None of the values below was calculated or measured; each is a machine-learned estimate of what the named method would yield. Some random noise has been added.

[estimated HSE06] The binding energy (separated minus paired, all defects neutral) for germanium containing a monovacancy and the Mg-on-Ge substitution as nearest neighbours is 2.46 eV.
Here the pair dissociation energy (energy needed to split the neutral pair into isolated neutral defects) for bulk 2H-MoS2 with Be on the Mo sublattice sitting right next to the Nb-on-Mo substitution is given by estimated HSE06 as 0.5 eV.
Here the relaxed work of separation (cost per unit area of detaching the film, with the impurity on the more favourable face) for Zn(0001) bonded to YF3(010) (β-YF3 structure) with 7.2e14 atoms/cm² of F in between (remark: this method failed a lab check: a work of adhesion's change between two substrates) is given by estimated r2SCAN+rVV10 as 0.6 J/m².
Property: film-substrate work of separation (including relaxation, with the impurity remaining on the surface where it is more stable); system: the W(110)/C-ended W2C(110) (ζ-Fe2N structure) boundary decorated with H at 1/3 monolayer coverage (remark: not checked against measurements); estimated r2SCAN value: 3.3 J/m2.
At the estimated r2SCAN+rVV10 level, the relaxed separation work (lower of the values for leaving the impurity on the film or on the substrate) for Ag(111) on W-ended WC(0001) (tungsten carbide structure) with 9.8 H atoms per square nanometre between them (remark: this method has passed no lab check, and failed one on pairs that react) is about 1.66 J/m2.
For the Sb(0001)/NaCl(001) (rock salt structure) interface after the addition of S at 9.7 atoms per nm² (remark: this method failed a lab check: a work of adhesion's change between two substrates), estimated r2SCAN+rVV10 gives the work of separation as 0.4 J/m².
If estimated HSE06 is used for the defect in Ge (Fd-3m) made by adding an interstitial C atom to a vacancy with two Al on neighbouring lattice sites, the resulting interstitial detachment energy (cost of moving the added interstitial far from the cluster, all species neutral) is 5.6 eV.
At the estimated r2SCAN level, the interface segregation energy (referenced to the dopant inside the semiconductor, negative if the best interface site attracts it) for one Cr atom in an interstitial position at the SiGe(110) face beneath a layer of HfIr3 (relaxed from COD 1522740) (remark: an idealized interface) is -1.2 eV.
If you need the interstitial-to-cluster binding energy for interstitial Pt trapped by a vacancy decorated with two In on adjacent substitutional sites in Ge (Fd-3m) (remark: all defects neutral), estimated HSE06 gives about 2.7 eV.
